These calculated values have been blurred a little, so none is exact

The As_Si-Sb_Si complex in diamond cubic Si (space group Fd-3m) was studied in approximate HSE06, where its binding energy at E_F = the conduction band's bottom equals 0.11 eV.

Within approximate HSE06, the Cl_O substitutional defect adjacent to one Ge atom in place of a host Al atom in α-Al2O3 is found to have a binding energy of the complex formed via Cl_O(+1) + Ge_Al(+1) → Cl_O–Ge_Al(+2) of -0.2 eV.

Within approximate HSE06, gallium in place of one arsenic atom next to a selenium atom occupying an arsenic site in zinc-blende GaAs is found to have a transition level below conduction band (+1/0) of 1.33 eV.

A nearest-neighbor pair of S replacing an O atom and a Mg atom occupying a Hf site in monoclinic HfO2 (space group P21/c) was studied in approximate HSE06, where its 0/-2 charge-state transition energy above the VBM equals 2.77 eV.

Within approximate HSE06, Al on Hf's site next to Si on Hf's site in HfZrO4 (space group Pc) (an ordered alloy) (remark: some electrons of Al_Hf–Si_Hf(-3) may be the host's own; some electrons of Si_Hf(-2) may be the host's own) is found to have a binding energy (positive if they attract) (Fermi level at the conduction band's bottom) of 0.27 eV.

A complex of a single O atom replacing N and Ge substituting for Al at nearest-neighbour separation in wurtzite AlN was studied in approximate HSE06, where its transition level above valence band (+2/0) equals 3.63 eV.

The first-neighbour pair formed by one Si atom in place of a host C atom and Ge occupying one C site in C (space group Fd-3m) was studied in approximate HSE06, where its binding energy for E_F pinned at the conduction band's bottom equals -2.29 eV.

A nearest-neighbor pair of an O_i interstitial and Al on the Si site in 4H-SiC (space group P63mc) was studied in approximate HSE06, where its energy lowering upon pairing, Al_Si(-1) + O_i(-2) → Al_Si–O_i(-3) equals -0.57 eV.

Within approximate HSE06, the H interstitial paired with Al substituting for Zn at nearest-neighbour distance in zinc-blende ZnSe is found to have a complex binding energy, Al_Zn(+1) + H_i(-1) → Al_Zn–H_i(0) of 1.25 eV.

P on Si's site next to a vacancy of Si in β-Si3N4 was studied in approximate HSE06 (remark: P_Si–v_Si can rearrange into a lower defect; v_Si(-4) may not be converged; v_Si can rearrange into a lower defect), where its pair binding energy at total charge -3 equals 2.92 eV.

Substitutional C on the N site next to the Mg-on-Ga substitution in wurtzite GaN was studied in approximate HSE06, where its stabilization energy of the pair in C_N(0) + Mg_Ga(-1) → C_N–Mg_Ga(-1) equals 0.16 eV.

Within approximate HSE06, the Ti_Hf-V_O pair in hafnon, HfSiO4 is found to have a transition level below conduction band (+2/+1) of 4.37 eV.

Sn on the Au site paired with a Au vacancy in fcc Au was studied in approximate r2SCAN, where its kinetic barrier to long-range diffusion (in all three dimensions) equals 0.31 eV.

Interstitially diffusing C, q = 0 in WS2 (space group P63/mmc) (bulk 2H) was studied in approximate r2SCAN, where its long-range migration barrier (within the (0 0 1) plane) equals 2.37 eV.

Within approximate HSE06, a nearest-neighbor pair of the In vacancy and substitutional S on the As sublattice in CuAu-I ordered InGaAs2 (space group P-4m2) (an ordered alloy) (remark: v_In can rearrange into a lower defect) is found to have a E_B (neutral) of 1.32 eV.

Within approximate HSE06, the V_Ge-V_Si pair in zinc-blende SiGe (an ordered alloy) (remark: v_Ge–v_Si can rearrange into a lower defect) is found to have a thermodynamic -1/-2 level above the valence band of 1.13 eV.